# Predictions of a model fitted to DFT for materials that may not exist (not first-principles results)

## Mg7TiH14Se16O6 (P1)
ML-r2SCAN+D4 results
remark: without LO-TO splitting
top zone-centre optical mode: 3505 cm-1

## Ba4NiO5 (P4/nmm)
ML-HSE06 results
predicted E_g: 2.81 eV

## film of SiS2(010) on AlSb(110)
ML-r2SCAN+rVV10 with HSE06 band edges results
valence band offset of SiS2 with respect to AlSb: -2.05 eV

## R-3m YOF(0001) on P-3m1 MgI2(0001), fit 2
ML-r2SCAN+rVV10 results
remark: this method failed a lab check
work of separation W_sep: 0.22 J m-2

## amorphous SiO2/HfO2 with a mixed-oxide dipole layer (50% Ba, 50% P)
ML-r²SCAN results
remark: a learned potential made the glass; this method failed a lab check; the HfO2 is largely crystalline
V_th shift: -0.846 V

## amorphous Si–Ca–Y–P–O (20.1 at.% Si, 9.5 at.% Ca, 3.7 at.% Y, 3.3 at.% P and 63.4 at.% O)
ML-r2SCAN+rVV10 results
remark: a learned potential made the glass
elastic modulus: 70 GPa

## ZnW2Br3N3 (P63mc), (10-10) surface
ML-r²SCAN results
E_ads(N) from r2SCAN: 1.41 eV

## strontium oxyorthosilicate (Sr3SiO5) (R3)
ML-HSE06, on the structure from r2SCAN+rVV10 results
ε_∞ (HSE06): 2.96

## amorphous SiO2/HfO2 with a mixed-oxide dipole layer (50% Ce, 50% P)
ML-r²SCAN results
remark: a learned potential made the glass; this method failed a lab check; the HfO2 is largely crystalline
V_th shift: -0.584 V

## Al0.75Ga0.25As0.8125P0.1875/AlP on AlAs0.25P0.75(001)
ML-HSE06 with spin–orbit coupling results
remark: this method failed a lab check
valence band offset of Al0.75Ga0.25As0.8125P0.1875 with respect to AlP: 0.67 eV

## Mn2Zn8TeSO8 (Ama2)
ML-r2SCAN and PBEsol+U results
total (electronic + ionic) dielectric constant: 10.6

## ordered Cd0.5Zn0.5O (P-4m2), O on the Cd site (O_Cd), at the allowed chemical potentials that minimize its formation energy
ML-r2SCAN with HSE06 band edges results
remark: further charges may be stable
formation energy with the Fermi level at midgap: 3.55 eV

## amorphous GaGeAsTe (atomic ratio Ga:Ge:As:Te = 8:3:9:80)
ML-r2SCAN+rVV10 results
remark: a learned potential made the glass
formation energy E_f: 0.03 eV atom⁻¹

## Mg4Nb2O9 (P-3c1), Cl on O's site
ML-HSE06 results
remark: further charges may be stable
ε(1+/0) − E_v: 4.25 eV

## ordered Ba0.5Sr0.5Sc3TiOs3As (P4mm)
ML-r²SCAN results
room-temperature resistivity: 27.0 μΩ-cm

## LaGa3Mg4 (102) surface (P4/mmm)
ML-r²SCAN results
E_ads(H) from r2SCAN: -0.49 eV

## Ir(001) on MgF2(101) (rutile structure)
ML-r2SCAN+rVV10 with HSE06 band edges results
Schottky barrier to the conduction band: 4.01 eV

## cobalt metal (Co) (Fm-3m), dilute limit of Au doping
ML-r²SCAN results
solution enthalpy referenced to the pure solute element: 1.17 eV

## Sc3Zr3In (P63/m), neutral Zr vacancy (V_Zr), zirconium-rich environment
ML-r²SCAN results
defect formation energy: 2.08 eV

## cadmium(II) telluride (CdTe) (P63mc), Co-for-Te substitution (Co_Te)
an ML model of the study of a defect (r2SCAN+rVV10, against HSE06's band edges, with one trapped carrier's self-interaction removed) results
remark: further charges may be stable
defect formation energy for a midgap Fermi level, minimized over the allowed atomic chemical potentials: 2.54 eV

## SnBiSeSCl (C2/m)
ML-r2SCAN+rVV10 results
remark: without LO-TO splitting
top zone-centre optical mode: 254 cm-1

## MgPtNbO6 (P42nm)
ML-r²SCAN results
remark: without LO-TO splitting
top zone-centre optical mode: 792 cm-1

## molybdenum (Mo) (P4132), dilute limit of Cu doping
ML-r²SCAN results
solution enthalpy referenced to the pure solute element: 0.66 eV

## Pd5As (010) surface (C2/m)
ML-r²SCAN results
workfunction: 4.88 eV